Compound & Method & Remark & Result \\
\hline
Si$_{0.38}$Mg$_{0.31}$Ta$_{0.23}$Al$_{0.08}$O$_{x}$ glass & ML-HSE06 & a learned potential made the glass & estimated gap with tail states 5.17 eV \\
Si–As–Se glass (17 at.% Si, 12 at.% As and 71 at.% Se) & ML-HSE06 & a learned potential made the glass & estimated gap without tail states 2.55 eV \\
Si$_{0.62}$Y$_{0.33}$Ti$_{0.05}$O$_{x}$ glass & ML-r2SCAN & a learned potential made the glass & estimated gap with tail states 3.67 eV \\
amorphous Al13S87 & ML-r2SCAN+D3 & a learned potential made the glass & estimated gap without tail states 2.09 eV \\